Surrogate-model predictions

Formula & Functional & Remark & W$_{sep}$ [J m-2] \\
\hline
hexagonal Mo$_{2}$GaC(0001) on top of monoclinic AlNbO$_{4}$(001) & ML-r2SCAN+rVV10 & this method failed a lab check: work of separation & 2 \\
fcc Ac(111) on top of hexagonal AlB$_{2}$(10$\bar{1}$2) & ML-r2SCAN+rVV10 & - & 2.6 \\